Machine-learning estimates, not calculations

monoclinic zirconia (P2₁/c, No. 14), defect pair of a Ti dopant on a Zr site and a Ta dopant on a Zr site | ML-estimated HSE06 | binding energy (positive if they attract) (Ta_Zr(+1) + Ti_Zr(+1) → Ta_Zr–Ti_Zr(+2)): -0.1 eV
hexagonal lanthanum oxide, defect pair of a S dopant on an O site and a Ge dopant on a La site | ML-HSE06 | binding energy (positive if they attract) (Ge_La(-1) + S_O(0) → Ge_La–S_O(-1)): 1.13 eV
monoclinic hafnium oxide (P2₁/c, No. 14), defect pair of vanadium in an interstitial position and a N dopant on an O site | surrogate HSE06 | binding energy (positive if they attract) (N_O(+5) + vanadium_i(+3) → N_O–vanadium_i(+8)): -2.3 eV
diamond-cubic Ge (Fd-3m), S on Ge's site next to interstitial C | surrogate HSE06 | binding energy (positive if they attract) (S_Ge(+1) + C_i(0) → S_Ge–C_i(+1)): 1.7 eV